Cu2FeZnK2P2Se2 (P4mm, No. 99)
functional: ML-DFT-r2SCAN
plasma frequency: 1.8 eV

CdCoPtAl intermetallic (F-43m, No. 216)
functional: ML-DFT-r2SCAN
plasma frequency: 4.7 eV

SrMnGaNb intermetallic (P4/nmm, No. 129)
functional: ML-r2SCAN+rVV10
plasma frequency: 3.1 eV

FeSrAsO (Imm2, No. 44)
functional: ML-r2SCAN, from the Fermi surface
mean plasma frequency: 1.3 eV

Ca4Hg2PPd2 (R-3m)
functional: ML-DFT-r2SCAN
plasma frequency: 3.4 eV

lanthanum tin silicide (La4SnSi) (P2_1/m, No. 11)
functional: ML-DFT-r2SCAN
plasma frequency: 1.7 eV

MgZrTc4 intermetallic (P6_3mc, No. 186)
functional: ML-DFT-r2SCAN
plasma frequency: 3.7 eV

Nb3WFe8 intermetallic (Pa-3, No. 205)
functional: ML-DFT-r2SCAN
plasma frequency: 2.5 eV

barium platinum tin telluride (Ba2Pt6SnTe) (C2/m, No. 12)
functional: ML-DFT-r2SCAN
plasma frequency: 2.8 eV

RhGaAl2 intermetallic (R-3m, No. 166)
functional: ML-DFT-r2SCAN
plasma frequency: 5.3 eV

Ti7Nb3Al2V42 intermetallic (Amm2, No. 38)
functional: ML-DFT-r2SCAN
plasma frequency: 2.1 eV

Co3Mn3YLa2Si6 (R3m, No. 160)
functional: ML-DFT-r2SCAN
plasma frequency: 2.0 eV

niobium manganese zinc carbide (Nb3MnZn2C) (Fd-3m, No. 227)
functional: ML-DFT-r2SCAN
plasma frequency: 1.8 eV

RhCo3Al4 (I4/mmm)
functional: ML-DFT-r2SCAN
plasma frequency: 4.1 eV

Si3AgBi5PdAu2 (P1, No. 1)
functional: ML-DFT-r2SCAN
plasma frequency: 3.5 eV

Hf2CAu (P6_3/mmc, No. 194)
functional: ML-DFT-r2SCAN
plasma frequency: 4.0 eV

Co5Ni (C2/m)
functional: ML-DFT-r2SCAN
plasma frequency: 7.1 eV

Ti9CdH2C7 (R-3m)
functional: ML-DFT-r2SCAN
plasma frequency: 2.8 eV

SbTe2 (P-3m1, No. 164)
functional: ML-r2SCAN+rVV10
plasma frequency: 6.8 eV

hafnium zirconium cobalt carbide (HfZr4CoC2) (P3m1, No. 156)
functional: ML-DFT-r2SCAN
plasma frequency: 2.2 eV

In6MnHg12 intermetallic (P3m1, No. 156)
functional: ML-r2SCAN+U+rVV10
plasma frequency: 4.3 eV

V5Ni6Sn6 intermetallic (Cm, No. 8)
functional: ML-DFT-r2SCAN
plasma frequency: 1.1 eV

Ca4MgGa3Ru2 intermetallic (P-6, No. 174)
functional: ML-DFT-r2SCAN
plasma frequency: 2.9 eV

RhPd2Ag intermetallic (R-3m, No. 166)
functional: ML-DFT-r2SCAN
plasma frequency: 6.1 eV